Properties predicted by machine learning for real and hypothetical materials:

tetragonal PtCoSr2N (space group P4/mmm)
functional: ML-r²SCAN
total DOS at the Fermi energy: 0.082 per eV per atom

monoclinic RuLaCa2O6 (space group P2_1)
functional: ML-r²SCAN
maximum integrated spin magnetization within an atomic sphere: 1.54 μB